Surrogate-model predictions

4H-SiC (P63mc), Mg on C's site next to interstitial Ni / estimated HSE / pair binding energy for (Mg_C-Ni_i)′ from Mg_C′ + Ni_i^{×} (energy cost of separating the pair) 1.45 eV
HfO2 (Pca21), N migration by the interstitial mechanism, polar orthorhombic, charge -3 / ML-r²SCAN / migration barrier 1.32 eV
baddeleyite (zirconia), substitutional germanium on the zirconium site paired with the nickel interstitial / surrogate HSE / pair binding energy for (Ge_Zr-Ni_i)′′ from Ge_Zr′′ + Ni_i^{×} (energy cost of separating the pair) 0.76 eV